formula  symmetry  functional  remark  current spin polarisation P [%]
Co15Mg4Ge  Pmm2  ML-DFT (r2SCAN)  -  74
ZnCo₅Mg₆  Imma  ML-DFT (r2SCAN)  -  79
Bi₂Ag₂GaGd  P6₃/mmc  ML-r2SCAN+rVV10  -  3
GaIr₄Fe₂Sc  Pmmm  ML-DFT (r2SCAN)  -  39
Ca₄Ni₇Ge  Cm  ML-DFT (r2SCAN)  -  10
NiB₄  I4/mmm  ML-DFT (r2SCAN)  -  7
Re₂PaGe  Fm3̄m  ML-DFT (r2SCAN)  -  1
Tm₉Gd₃Si₈  P3m1  ML-DFT (r2SCAN)  4f moments left out  20